Q: What does ML-r2SCAN meta-GGA give for a neutral Cu vacancy in Cu2BeGeS4 (Cmce) (Cu-rich)?
A: The formation energy is 0.5 eV.

Task: estimate the ML-r2SCAN meta-GGA result for a V_Sc× center in Pr₂ScNbO₇ (#74) (Sc-rich growth conditions).
Answer: formation energy 13.4 eV

Q: What does ML-r2SCAN meta-GGA give for a V_Bi× center in NiAu₂Bi₄ (#166) (Bi-rich growth conditions)?
A: The formation energy is 1.1 eV.

Q: What does ML-r2SCAN meta-GGA give for a V_O× center in YBi₂(BO₃)₃ (#165) (O-rich growth conditions)?
A: The formation energy is 5.4 eV.

Task: estimate the ML-r2SCAN meta-GGA result for a V_Sn× center in Ba₂Sn (#62) (Sn-rich growth conditions).
Answer: formation energy 2.7 eV

Task: estimate the ML-r2SCAN meta-GGA result for a neutral Bi vacancy in IrBi2 (P31m) (Bi-rich).
Answer: formation energy 1.8 eV

Q: What does ML-r2SCAN meta-GGA give for a V_N× center in LiCr₄N₅ (#12) (N-rich growth conditions)?
A: The formation energy is 0.7 eV.

Task: estimate the ML-r2SCAN meta-GGA result for a V_O× center in Ca₄Ga₆O₁₂Te (#217) (O-rich growth conditions).
Answer: formation energy 4.3 eV

Task: estimate the ML-r2SCAN meta-GGA result for a Vac_O× center in NbV₃O₁₀ (#75) (O-rich growth conditions).
Answer: formation energy 1.8 eV

Q: What does ML-r2SCAN meta-GGA give for a V_Ge× center in hafnium germanate (#65) (Ge-rich growth conditions)?
A: The formation energy is 10.8 eV.

Q: What does ML-r2SCAN meta-GGA give for a V_Ni× center in ScNiGe (#44) (Ni-rich growth conditions)?
A: The formation energy is 1.3 eV.

Q: What does ML-r2SCAN+rVV10 give for a V_Se× center in MgBeSe₂ (#33) (Se-rich growth conditions)?
A: The formation energy is 4.6 eV.